Estimated by a model fitted to DFT

crystal; functional; remark; work of separation [J/m²]
WSi2(110)/RbLuSe2(11-20) junction; ML-estimated r2SCAN+rVV10; this method failed a lab check: work of separation; 1.1